Values estimated by a neural network for possibly hypothetical materials (not first-principles results)

1. I-42m Cu2CdGeTe4(001) on F-43m GaAs(100), fit 2: ML-r2SCAN+rVV10 with HSE06 band edges valence band discontinuity ΔE_v (positive if higher in Cu2CdGeTe4) -0.4 eV